Predictions of a model fitted to DFT (not first-principles results).

We ran ML-DFT (r2SCAN) on Ni5CdB4 (Pm-3n) and found that its bulk modulus B_0 is 222 GPa. When LiMg2BS4 (Pmc2_1) is calculated with ML-DFT (r2SCAN), the bulk modulus B_0 is 61 GPa. We ran ML-DFT (r2SCAN) on Ba2VIrAu10O2 (Cmcm) and found that its bulk modulus B_0 is 107 GPa. We ran ML-r2SCAN+U on Gd7Cu16CoO32 (P1) and found that its bulk modulus B_0 is 167 GPa. When CaIn15Sn4 (P4/mmm) is calculated with ML-DFT (r2SCAN), the bulk modulus B_0 is 41 GPa. When Sc4MgAu5 (P4/mmm) is calculated with ML-DFT (r2SCAN), the bulk modulus B_0 is 108 GPa. When BaPaO3 (Pm-3m) is calculated with ML-DFT (r2SCAN), the bulk modulus B_0 is 137 GPa. We ran ML-DFT (r2SCAN) on Be4SeS3 (P-43m) and found that its bulk modulus B_0 is 93 GPa. We ran ML-r2SCAN+U+rVV10 on MgNi2O4 (Pbcm) and found that its bulk modulus B_0 is 182 GPa. We ran ML-r2SCAN+rVV10 on LiSrB3S6 (Cc) and found that its bulk modulus B_0 is 27 GPa. We ran ML-DFT (r2SCAN) on Y4NiAg3 (P-1) and found that its bulk modulus B_0 is 69 GPa. We ran ML-DFT (r2SCAN) on ZnSi2PN5 (I-4) and found that its bulk modulus B_0 is 204 GPa.